Machine-learning estimates, not calculations

anatase TiO2, Cl replacing an O atom next to Zn in place of one Ti atom by ML-estimated HSE06 (remark: shallow levels aren't counted) => transition level above valence band (+7/+6) 0.81 eV
2H-MoS2, complex of B at a site normally held by Mo and Fe on the Mo sublattice at nearest-neighbour separation by estimated HSE06 (remark: shallow levels aren't counted) => transition level for -2/-3 relative to the VBM 1.28 eV
silicon, Bi_Si substitution next to interstitial Li by surrogate HSE06 (remark: shallow levels aren't counted) => thermodynamic charge transition level (+1/0) from the valence band 0.94 eV
cubic BN, first-neighbour pair formed by interstitial N and La occupying one B site by estimated HSE06 (remark: shallow levels aren't counted) => +3/+2 ionization level above the VBM 0.01 eV